# Approximate values from a learned model for possibly hypothetical materials (not simulated directly)

At the ML-HSE06 level, Sb substituting for Se in Sc2Se3 in No. 12 (remark: further charges may be stable) shows a transition level ε(0/-) measured from the VBM of 0.71 eV.